# Learned estimates of DFT results (not simulated directly)

tetragonal intermetallic FePt2Al3 in P4/mmm / ML-r2SCAN / estimated Eg 0.00 eV
amorphous Hf96Si4 oxide / ML-r2SCAN (remark: a learned potential made the glass) / εs 18.5
amorphous Dy2Zr2O7 on GaN / ML-r2SCAN with hybrid band edges (remark: a learned potential made the glass; this method failed a lab check; 4f levels left out) / conduction-band offset ΔEc (barrier for electrons) 1.46 eV
monoclinic Sr6In2P (strontium indium phosphide) in P21/c, (100) face / ML-r2SCAN+rVV10 / vacuum work function 2.67 eV
Bi(0001) on MgAl2O4(001) (spinel structure) / ML-r2SCAN+rVV10 (remark: this method failed a lab check) / W_sep 0.31 J/m²
monoclinic ClF2HSr in C2 / ML-HSE06 / estimated Eg 7.12 eV
amorphous ZrO2/Cu3Sb interface / ML-r2SCAN (remark: a learned potential made the glass; this method failed a lab check) / WF_eff 4.35 eV
Ba7Ra7Cu32Ag2 in I4mm, (110) surface / ML-PBEsol / surface energy 0.60 J/m²
Re3B/In2AsP (001) / ML-r2SCAN with HSE06 band edges (remark: this method failed a lab check) / n-SBH 0.01 eV
BaCo(SeO4)2 in R-3 / ML-r2SCAN+U / mh 7.6 m₀
W(110) on TiSi2(010) (C49 structure) / ML-r2SCAN+rVV10 (remark: this method failed a lab check) / W_sep 4.47 J/m²
orthorhombic AsSe8VW in Cmc21 / ML-r2SCAN+rVV10 / effective mass of electrons 1.21 m₀